Calculated results with some random noise added

## 3C-SiC (space group F-43m, #216), complex of a boron dopant on a carbon site and a vacant carbon site
approximate hybrid DFT (HSE06) results
transition level below conduction band (+1/0): 0.14 eV

## wurtzite GaN (space group P63mc), Mg on Ga's site next to a vacancy of Ga
approximate hybrid DFT (HSE06) results
remark: Mg_Ga–v_Ga can rearrange into a lower defect
transition level below conduction band (-1/-2): 1.42 eV